# Predictions of a model fitted to DFT for materials that may not exist (not calculations)

LaScO3/PbZrO3, strained to KTaO3 (001) was studied in an ML model of a dielectric-dependent hybrid+SOC (remark: this method failed a lab check), where its VBO (first layer − the second layer) equals -0.77 eV.
CaZrO3/KTaO3, strained to PrScO3 (001) was studied in an ML model of a dielectric-dependent hybrid+SOC (remark: this method failed a lab check), where its VBO (first layer − the second layer) equals -0.38 eV.
Within an ML model of a dielectric-dependent hybrid+SOC, BaHf0.75Ge0.25O3/LaSc0.25Y0.75O3, strained to PrScO3 (001) (remark: this method failed a lab check) is found to have a VBO (first layer − the second layer) of -0.38 eV.
β-Al0.5In0.25Ga1.25O3/β-(Al0.375Ga0.625)2O3, strained to β-Al0.5Ga1.5O3 (001) was studied in an ML model of a dielectric-dependent hybrid+SOC (remark: this method failed a lab check), where its VBO (first layer − the second layer) equals 0.15 eV.
β-Al0.25In0.5Ga1.25O3/β-(Al0.375Ga0.625)2O3, strained to β-Al1.25In0.25Ga0.5O3 (010) was studied in an ML model of a dielectric-dependent hybrid+SOC (remark: this method failed a lab check), where its VBO (first layer − the second layer) equals 0.17 eV.
K0.5Ag0.5TaO3/SrZrO3, strained to SrTiO3 (001) was studied in an ML model of a dielectric-dependent hybrid+SOC (remark: this method failed a lab check), where its VBO (first layer − the second layer) equals 0.65 eV.
PbTiO3/K0.5Ag0.5Ta0.75Sb0.25O3, strained to Ba0.5Pb0.5ZrO3 (001) was studied in an ML model of a dielectric-dependent hybrid+SOC (remark: this method failed a lab check), where its VBO (first layer − the second layer) equals 0.90 eV.
LaInO3/La0.5Bi0.5ScO3 on PbSnO3(001) was studied in an ML model of a dielectric-dependent hybrid+SOC (remark: this method failed a lab check), where its VBO (first layer − the second layer) equals -0.49 eV.